La₂Ba₉Ge₁₂O₃₆ [P3m1] by ML-DFT (r2SCAN) => high-frequency dielectric constant ε_∞ 3.61
amorphous Si-Hf-O-N (cation ratio Si:Hf = 87:13, N/(N+O) = 0.5) by ML-r²SCAN+rVV10 (remark: a learned potential made the glass) => gravimetric density 3.68 g cm⁻³
ScNi₄Bi₇F₃₂ [Cm] by ML-r²SCAN+U => estimated energy band gap 4.75 eV
C₁₆H₂₂Ru₂O₁₄As₄ [P1̄] by ML-r²SCAN+rVV10 => hole mass 16.0 m₀
NiTb₃Ge₂ [Pnma] by ML-DFT (r2SCAN) => intrinsic resistivity at 300 K 143 μΩ·cm
Cd₅CaSr₃Ba₁₅Sb₁₆ [P1̄] by ML-r²SCAN+rVV10 => compression modulus 32.7 GPa
Ta3Cr8InCo3Pt [I-4m2] by ML-DFT (r2SCAN) => formation enthalpy 0.02 eV atom⁻¹
Mo₂C (101)/SnO₂ (110) stack by ML-r²SCAN+rVV10 with HSE06 band edges (remark: this method failed a lab check) => n-type Schottky barrier height -0.32 eV
Ni₂Cu₆La₅Ca₃ [Amm2] by ML-DFT (r2SCAN) => compression modulus 45.7 GPa
(1 1 1̄)-oriented PbTiO₄ surface [P2/c] by ML-DFT (r2SCAN) => valence band maximum below the vacuum level 7.34 eV
HfAg₃S₄ [Pmna] by ML-r²SCAN+rVV10 => compression modulus 49.0 GPa
TlAgS₂O₈ [C2/m] by ML-DFT (r2SCAN) => hole mass 4.9 m₀
monolayer WSSe (S side down) on Y(10-10) by ML-r²SCAN+rVV10 with HSE06 band edges (remark: this method failed a lab check) => n-type Schottky barrier height 0.76 eV
SnZnK₂Te₄ [I4̄2m] by ML-r²SCAN+rVV10 => κ_L (avg., isotopically pure, 300 K, r2SCAN-BTE) 1.38 W/m-K
BiTaHf₄Te₂O₂ [R3m] by ML-DFT (PBEsol) => intrinsic resistivity at 300 K 58 μΩ·cm
P4132 Ta3Al2C(100) on P-1 HfZrO4(001) [baddeleyite (001)] by ML-r²SCAN+rVV10 (remark: this method failed a lab check) => ideal work of separation (W_sep) 2.42 J/m²
MgSe [Fm-3m], Se migration by the vacancy mechanism, charge: -2, path: the easiest by ML-r²SCAN on a learned potential's paths => migration energy ΔE_m 1.52 eV
Cmc21 Ag2GeS3(100) on R-3m CuAlO2(01-12) by ML-r²SCAN+rVV10 with HSE06 band edges => band offset VBM(Ag₂GeS₃) − VBM(CuAlO₂) -0.11 eV
Fe₈Cr₁₆Ta₉Hf₃ [R3m] by ML-DFT (r2SCAN) => Drude plasma frequency 2.10 eV
Ge₄ZnSe₅ [R3m], missing zinc atom, at the defect's most favorable μ limit by ML-r²SCAN+rVV10 with HSE06 band edges (remark: further charges may be stable) => formation energy ΔE_f with the Fermi level at the center of the bandgap -0.42 eV
InSiTe [R3̄m], substitutional chlorine impurity at the tellurium site, at the defect's most favorable μ limit by ML-r²SCAN+rVV10 with HSE06 band edges (remark: further charges may be stable) => formation energy ΔE_f with the Fermi level at the center of the bandgap 0.75 eV
ThP (100) on a tetragonal HfO₂ (100) substrate, coincidence cell 2 by ML-r²SCAN+rVV10 (remark: this method failed a lab check) => ideal work of separation (W_sep) 1.42 J/m²
Ga2Rh3In [P4/mmm] by ML-DFT (r2SCAN) => shear modulus μ 71 GPa
Sr₂CaF₆ [P3̄1m], absolute temperature 300 K by ML-DFT (r2SCAN) => lattice thermal conductivity κ_l in the absence of isotopic disorder 3.3 W/m-K